compound, space group, theory, remark, result
C10Rb7O5Re, No. 2, ML-r2SCAN+rVV10, -, E_form -0.7 eV atom⁻¹
BeO(10-10) deposited on RbCaF3(100), -, ML-r2SCAN+rVV10, this method failed a lab check, work per unit area to separate the interface into two free surfaces 1.1 J/m^2
MgIrZnSi, I4mm, ML-r²SCAN, -, ħω_p 5.2 eV
amorphous SnxZr1−xO2 (x = 0.8)/4H-SiC interface, -, ML-r2SCAN with hybrid band edges, a learned potential made the glass; this method failed a lab check, conduction band offset (Sn0.8Zr0.2O2 relative to 4H-SiC) -1.6 eV